Machine-learning estimates, not calculations

* cubic copper(I) iodide (110)/1:2 ordered perovskite barium magnesium niobate (112̄0): estimated r²SCAN+rVV10 work of separation per unit area 0.64 J m-2
* Fm-3m YH2(111) on Fm-3m K2SiF6(111): estimated r²SCAN+rVV10 (remark: this method failed a lab check: work of separation) work of separation per unit area 0.17 J m-2
* molybdenum dioxide (1̄01)–indium(101) interface: estimated r²SCAN+rVV10 (remark: this method has passed no lab check, and failed one on pairs that react) interface separation energy 0.75 J m-2
* hexagonal thulium(0001)/hexagonal yttrium disilicide (112̄0): estimated r²SCAN+rVV10 work of separation per unit area 2.57 J m-2
* tetragonal molybdenum monoboride (001)/NaCl-type holmium nitride (100): estimated r²SCAN+rVV10 (remark: this method failed a lab check: work of separation) work of separation per unit area 2.03 J m-2
* L12 ThRh₃(100)/zircon-type zirconium silicate (110): estimated r²SCAN+rVV10 (remark: this method failed a lab check: work of separation) work of separation per unit area 1.07 J m-2
* hexagonal zinc(101̄0)/rhombohedral Sr₃P₂O₈(011̄5): estimated r²SCAN+rVV10 (remark: this method failed a lab check: work of separation) work of separation per unit area 0.66 J m-2
* orthorhombic titanium digermanide (111)/orthorhombic SrSn(001): estimated r²SCAN+rVV10 work of separation per unit area 1.21 J m-2
* P213 PdGa(100) on Fm-3m HgF2(111): estimated r²SCAN+rVV10 (remark: this method failed a lab check: work of separation) work of separation per unit area 1.58 J m-2
* cubic FeCo(110)/chalcopyrite CuBS₂(101): estimated r²SCAN+rVV10 (remark: this method failed a lab check: work of separation) work of separation per unit area 2.07 J m-2
* tetragonal Ta₂Se(001)/cubic sodium fluoride (100): estimated r²SCAN+rVV10 (remark: this method failed a lab check: work of separation) work of separation per unit area 0.27 J m-2
* cubic PtAl(100)/cubic Laves phase YNi₂(100): estimated r²SCAN+rVV10 work of separation per unit area 3.62 J m-2